Estimated by a model fitted to DFT

When Si replacing a Hf atom beside substitutional Be on the Hf sublattice in polar orthorhombic HfO2 is calculated with ML-estimated HSE06 (remark: shallow levels aren't counted), the CBM-referenced depth of ε(0/-2) is 4.43 eV.